1. Ga5Si5B4Ru6Rh6 (P2): ML-DFT (r2SCAN) mean linear CTE at 300 K 7.9 ppm/K
2. Hf5Mn9Sn3P3Rh (C2): ML-DFT (r2SCAN) mean linear CTE at 300 K 12.4 ppm/K